Eu₅Cd₂B₅F (Cmcm) / ML-r2SCAN+rVV10 / bare plasma frequency ωpl: 1.6 eV
Fe₄Co₂Bi (R3̄m) / ML-r2SCAN meta-GGA / ΔEf: 0.1 eV atom⁻¹
Ba₂MgWO₆ (barium magnesium tungstate) (Fm3̄m), vanadium atom occupying a Mg lattice site / ML-r2SCAN with HSE06 band edges (remark: further charges may be stable) / (+/0) CTL above the VBM: 3.4 eV
NiSi/AlAs(110) interface / ML-r2SCAN meta-GGA / interfacial energy σ: 1.4 J/m²